# Machine-learning estimates for real and hypothetical materials

Q: What does ML-HSE06 give for MgNiP2O7 (No. 9)?
A: The refractive index is 1.67.